Machine-learning estimates (not first-principles results):

With ML-r2SCAN+rVV10, we obtain for Zn₀.₅₇B₀.₂₈Sr₀.₁₅O₁.₁₄ glass (remark: a learned potential made the glass) a Young modulus of 68 GPa. Calculations on Nd on K's site in K6Si2O7 in P21/c with ML-r2SCAN with HSE06 band edges (remark: further charges may be stable; 4f levels left out) yield a charge-state transition level (0/+) referenced to the VBM of 5.0 eV. Calculations on β-Al₁.₂₅In₀.₂₅Ga₀.₅O₃/β-Al₀.₇₅In₀.₂₅GaO₃, pseudomorphic on β-Al₁.₅In₀.₅O₃(001) with an ML model of a dielectric-dependent hybrid+SOC (remark: this method failed a lab check) yield a conduction band step from β-Al₁.₂₅In₀.₂₅Ga₀.₅O₃ to β-Al₀.₇₅In₀.₂₅GaO₃ of -0.2 eV. Calculations on Cs₂I₂ORb₂ in No. 139 with ML-r2SCAN+rVV10 yield a shear modulus μ of 7 GPa. With ML-r2SCAN+rVV10, we obtain for a (011) slab of BeHf₂MgN₄ in No. 69 a VBM depth below vacuum of 4.7 eV. Calculations on CeCl₅Cs in No. 15 with ML-r2SCAN+rVV10 yield a CBM effective mass of 48 mₑ. With ML-r2SCAN, we obtain for a (001) slab of CaHf₂Pd₃ in No. 123 a work function of 2.2 eV. With ML-r2SCAN, we obtain for a (101) slab of AgCeFO₂ in No. 140 a VBM depth below vacuum of 5.9 eV. With ML-r2SCAN+D3, we obtain for As₁₁Ga₇Ge₁₁Se₃₅Te₃₆ glass (remark: a learned potential made the glass) a ΔE_form of -0.1 eV/atom. Calculations on a (10-10) slab of Ca₂NPb in No. 194 with ML-r2SCAN yield a surface energy of 0.6 J/m2. With ML-r2SCAN, we obtain for Al₁₂N₁₇Ti₄V in No. 87 a formation energy of -1.6 eV/atom. With ML-r2SCAN with HSE06's shift, we obtain for Ge₁₆Sb₇₃Si₁₁ glass (remark: a learned potential made the glass; this method failed a lab check) a predicted optical band gap (Tauc) of 0.3 eV.